Estimated by a model fitted to DFT

Formula & Space group & Case & Method & Remark & Result \\
\hline
GaP & - & Na$_{\mathrm{Ga}}$–Na$_{\mathrm{Ga}}$ & ML-predicted HSE06 & - & binding energy (Na$_{\mathrm{Ga}}$ (q = -2) + Na$_{\mathrm{Ga}}$ (q = -2) -> (Na$_{\mathrm{Ga}}$-Na$_{\mathrm{Ga}}$) (q = -4), energy released on pairing) -1.35 eV \\
bixbyite Sc$_2$O$_3$ & Ia$\bar{3}$ & Zr$_{\mathrm{i}}$ migration, doubly positive & ML-predicted r²SCAN & - & migration barrier 2.19 eV \\
m-ZrO$_2$ & - & Cd$_{\mathrm{Zr}}$–H$_{\mathrm{i}}$ & ML-estimated HSE06 & shallow levels aren't counted & charge-state transition level (+2/+1) referenced to the VBM 0.2 eV \\
InGaZnO$_4$ & P2/m & As$_{\mathrm{O}}$–S$_{\mathrm{O}}$, an ordered alloy & estimated HSE06 & - & binding energy (Fermi energy at the conduction band edge, energy released on pairing) 0.28 eV \\
theta-Al$_2$O$_3$ & - & Va$_{\mathrm{Al}}$–Cu$_{\mathrm{i}}$ & estimated HSE06 & - & binding energy (Va$_{\mathrm{Al}}$ (q = -2) + Cu$_{\mathrm{i}}$ (q = +1) -> (Va$_{\mathrm{Al}}$-Cu$_{\mathrm{i}}$) (q = -1), energy released on pairing) 3.94 eV \\
WS2 & P63/mmc & Sn migration by the interstitial mechanism, bulk 2H, charge 0 & estimated r²SCAN & - & migration barrier 1.08 eV \\
anatase TiO2 & I41/amd & C on O's site next to Si on Ti's site & estimated HSE06 & - & binding energy (neutral pair from neutral constituents, energy released on pairing) 0.82 eV \\
4H-SiC & P6$_3$mc & Au$_{\mathrm{Si}}$–Zn$_{\mathrm{C}}$ & estimated HSE06 & - & binding energy (Au$_{\mathrm{Si}}$ (q = -1) + Zn$_{\mathrm{C}}$ (q = -2) -> (Au$_{\mathrm{Si}}$-Zn$_{\mathrm{C}}$) (q = -3), energy released on pairing) 0.44 eV \\
ferroelectric orthorhombic HfO$_2$ & - & Ta$_{\mathrm{Hf}}$–C$_{\mathrm{i}}$ & ML-HSE06 & shallow levels aren't counted & charge-state transition level (+5/+3) referenced to the VBM 2.9 eV \\
Cu$_2$O & Pn$\bar{3}$m & As$_{\mathrm{O}}$–Si$_{\mathrm{Cu}}$ & ML-HSE06 & - & binding energy (As$_{\mathrm{O}}$ (q = 0) + Si$_{\mathrm{Cu}}$ (q = +1) -> (As$_{\mathrm{O}}$-Si$_{\mathrm{Cu}}$) (q = +1), energy released on pairing) 0.85 eV \\
GaN & - & Ba$_{\mathrm{Ga}}$–Cl$_{\mathrm{N}}$ & surrogate HSE06 & - & binding energy (Ba$_{\mathrm{Ga}}$ (q = 0) + Cl$_{\mathrm{N}}$ (q = +2) -> (Ba$_{\mathrm{Ga}}$-Cl$_{\mathrm{N}}$) (q = +2), energy released on pairing) 0.66 eV \\
AlN & - & As$_{\mathrm{N}}$–Ge$_{\mathrm{Al}}$ & estimated HSE06 & - & binding energy (As$_{\mathrm{N}}$ (q = +2) + Ge$_{\mathrm{Al}}$ (q = +1) -> (As$_{\mathrm{N}}$-Ge$_{\mathrm{Al}}$) (q = +3), energy released on pairing) -0.84 eV \\
zinc-blende GaAs & F-43m & Nb on Ga's site next to W on Ga's site & surrogate HSE06 & shallow levels aren't counted & acceptor ionization energy (0/-1) 1.27 eV \\
zinc-blende InP & F-43m & As on P's site next to Mo on In's site & ML-estimated HSE06 & shallow levels aren't counted & charge-state transition level (+2/+1) referenced to the VBM 0.39 eV \\
beta-Si$_3$N$_4$ & P6$_3$/m & As$_{\mathrm{N}}$–K$_{\mathrm{i}}$ & surrogate HSE06 & shallow levels aren't counted & charge-state transition level (+2/+1) referenced to the VBM 0.52 eV \\
Ge & - & Pt$_{\mathrm{Ge}}$–Pt$_{\mathrm{Ge}}$ & estimated HSE06 & - & binding energy (Pt$_{\mathrm{Ge}}$ (q = 0) + Pt$_{\mathrm{Ge}}$ (q = 0) -> (Pt$_{\mathrm{Ge}}$-Pt$_{\mathrm{Ge}}$) (q = 0), energy released on pairing) 0.9 eV \\
cubic Y$_2$O$_3$ & - & Fe$_{\mathrm{Y}}$–Se$_{\mathrm{O}}$ & ML-HSE06 & - & binding energy (Fe$_{\mathrm{Y}}$ (q = +2) + Se$_{\mathrm{O}}$ (q = +3) -> (Fe$_{\mathrm{Y}}$-Se$_{\mathrm{O}}$) (q = +5), energy released on pairing) 0.44 eV \\
diamond cubic Si & Fd-3m & N on Si's site next to Sr on Si's site & estimated HSE06 & - & binding energy (N$_{\mathrm{Si}}$ (q = +1) + Sr$_{\mathrm{Si}}$ (q = 0) -> (N$_{\mathrm{Si}}$-Sr$_{\mathrm{Si}}$) (q = +1), energy released on pairing) 2.4 eV \\
α-quartz GeO2 & P3121 & Mg on Ge's site next to interstitial H & ML-HSE06 & - & binding energy (Mg$_{\mathrm{Ge}}$ (q = 0) + H$_{\mathrm{i}}$ (q = +1) -> (Mg$_{\mathrm{Ge}}$-H$_{\mathrm{i}}$) (q = +1), energy released on pairing) 1.21 eV \\
BAs & F-43m & Ge migration by the vacancy mechanism, zinc-blende, on B's site, paired with a vacancy of B, charge 0 & ML-estimated HSE06 & - & migration barrier 4.07 eV \\
rhombohedral LaAlO$_3$ & - & Ca$_{\mathrm{Al}}$–Si$_{\mathrm{La}}$ & ML-estimated HSE06 & shallow levels aren't counted & charge-state transition level (+1/0) referenced to the VBM 0.73 eV \\
ordered Hf$_{0.5}$Zr$_{0.5}$O$_2$ & Pc & Ge$_{\mathrm{Hf}}$–Sc$_{\mathrm{Hf}}$, an ordered alloy & ML-estimated HSE06 & - & binding energy (neutral pair from neutral constituents, energy released on pairing) 0.32 eV \\
beta-Ga$_2$O$_3$ & C2/m & C$_{\mathrm{O}}$–N$_{\mathrm{i}}$ & estimated HSE06 & - & binding energy (C$_{\mathrm{O}}$ (q = +2) + N$_{\mathrm{i}}$ (q = +1) -> (C$_{\mathrm{O}}$-N$_{\mathrm{i}}$) (q = +3), energy released on pairing) 2.92 eV \\
rhombohedral YOF & R$\bar{3}$m & Br$_{\mathrm{i}}$ migration, singly negative & ML-HSE06 & - & migration barrier 1.23 eV \\
ZnTe & F-43m & Cl on Te's site next to Mo on Zn's site & estimated HSE06 & - & binding energy (Cl$_{\mathrm{Te}}$ (q = -1) + Mo$_{\mathrm{Zn}}$ (q = 0) -> (Cl$_{\mathrm{Te}}$-Mo$_{\mathrm{Zn}}$) (q = -1), energy released on pairing) 0.71 eV \\
MgO & - & Fe$_{\mathrm{Mg}}$–Hf$_{\mathrm{Mg}}$ & surrogate HSE06 & - & binding energy (Fermi energy at mid-gap, energy released on pairing) 0.06 eV \\
Y3Al5O12 & Ia-3d & Bi migration by the interstitial mechanism, garnet, charge +5 & ML-predicted r²SCAN & - & migration barrier 2.05 eV \\
alpha-quartz SiO$_2$ & - & B$_{\mathrm{Si}}$–Zn$_{\mathrm{Si}}$ & estimated HSE06 & shallow levels aren't counted & charge-state transition level (-1/-2) referenced to the VBM 3.15 eV \\
fluorite-type CaF$_2$ & Fm$\bar{3}$m & migration of the Sn$_{\mathrm{Ca}}$–Va$_{\mathrm{Ca}}$ pair, doubly negative & surrogate r²SCAN & - & migration barrier 2.04 eV \\
ZrSiO$_4$ & I4$_1$/amd & La$_{\mathrm{Si}}$–Zn$_{\mathrm{Zr}}$ & surrogate HSE06 & - & binding energy (La$_{\mathrm{Si}}$ (q = -1) + Zn$_{\mathrm{Zr}}$ (q = -2) -> (La$_{\mathrm{Si}}$-Zn$_{\mathrm{Zr}}$) (q = -3), energy released on pairing) -0.16 eV \\
GaSb & F-43m & I migration by the interstitial mechanism, zinc-blende, charge +1 & ML-estimated r²SCAN & - & migration barrier 1.12 eV \\
cassiterite (SnO$_2$) & - & Ca$_{\mathrm{Sn}}$–P$_{\mathrm{O}}$ & surrogate HSE06 & - & binding energy (Ca$_{\mathrm{Sn}}$ (q = -2) + P$_{\mathrm{O}}$ (q = +1) -> (Ca$_{\mathrm{Sn}}$-P$_{\mathrm{O}}$) (q = -1), energy released on pairing) 1.39 eV \\